ML-DFT-r2SCAN gives Y5Ir4Fe (space group P4/mmm) a plasmonic quality −ε1/ε2 at 633 nm of 0.59.